Estimated by a model fitted to DFT

KI(110) [Fm-3m]/KH(100) [Fm-3m] stack / estimated r2SCAN+rVV10 / ideal work of separation 0.2 J m⁻²
Cs2PtC2(10-10) [P-3m1]/ZnO(11-20) [P63mc] stack / estimated r2SCAN+rVV10 / ideal work of separation 0.6 J m⁻²
P42/mnm RuO2(100) on Pnma GaO2H(100) / estimated r2SCAN+rVV10 (remark: this method failed a lab check: work of separation) / ideal work of separation 2.1 J m⁻²
R-3m PtCoO2(0001) on C2/m Lu2Si2O7(010) / estimated r2SCAN+rVV10 (remark: this method failed a lab check: work of separation) / ideal work of separation 2 J m⁻²